Estimates, from a fitted model

compound | ML-estimated Young's modulus [GPa]
monoclinic Sm2Cr2C3 (C2/m) is 169
FeRh6C3 is 217
Ca2AsBrO4 is 76
Ta3Si is 275
Er0.667Yb0.667Lu0.667Ge0.1Si1.9O7 is 195
MgB1.93C0.07 is 272
YBa2Co3O7 is 149
Fe6Co16Ge7 is 189